Estimates, from a fitted model

For each compound: ML-estimated elastic constant C12 [gigapascals]; ML-estimated Debye temperature θ_D [kelvin]; ML-estimated volume per atom [Å³ per atom]
intermetallic La0.75Gd0.25, 20.8 146 35.7
intermetallic Ag0.97Au0.03 [Fm-3m], 91 224 17.07
La0.8Y0.2FeAsO, 61 323 17.22
GaAsS4, 2.06 239 23.6
intermetallic Yb0.03Sc0.97, 41.3 331 25.3
YbLu2Br4, 14.2 166 29.8
intermetallic EuIn, 24.4 172 31.2
ClF, 5.4 167 20.0